Surrogate-model predictions

[ML-estimated DFT-HSE06] monoclinic HfO2 (P21/c, #14), Mn dopant on a Hf site neighboring a N dopant on an O site (Mn_Hf–N_O): binding energy (positive if they attract) (Fermi level at the conduction band's bottom) = -0.92 eV